Estimates for ideal, clean interfaces

crystal, method, remark, W_sep [J/m^2]
Pm-3m ZrRh3(110) on Fdd2 Sr3As4(010), ML-r2SCAN+rVV10, this method failed a lab check: work of separation, 2.7
film of cubic Cr(110) on hexagonal CdSe(11-20), ML-r2SCAN+rVV10, this method failed a lab check: work of separation, 1.8
film of trigonal AlAsO₄(01-12) on rhombohedral NaHF₂(01-12), ML-r2SCAN+rVV10, -, 0.8
film of tetragonal IrO₂(110) on cubic LaMg(100), ML-r2SCAN+rVV10, -, 4.9
film of trigonal Ti₆O(10-10) on hexagonal Ti(0001), ML-r2SCAN+rVV10, -, 4.1
Ni₂Si(210)/Pd(001) interface, ML-r2SCAN+rVV10, "this method has passed no lab check, and failed one on pairs that react", 4.1
film of trigonal Ta₂C(0001) on tetragonal NbPd₃(001), ML-r2SCAN+rVV10, -, 5.5
film of monoclinic MoO₂(10-1) on rhombohedral TeO₃(0001), ML-r2SCAN+rVV10, this method failed a lab check: work of separation, 4
P42/mnm MoO2(100) on Fm-3m MgO(100), ML-r2SCAN+rVV10, this method failed a lab check: work of separation, 0.7
film of cubic HfN(100) on tetragonal ZrSiSe(001), ML-r2SCAN+rVV10, -, 1.3
Pm-3m ScPt(111) on P4/mmm MnIr(110), ML-r2SCAN+rVV10, -, 3.7
Fm-3m Ag(111) on P42/nmc Nb4O5(101), ML-r2SCAN+rVV10, -, 1.4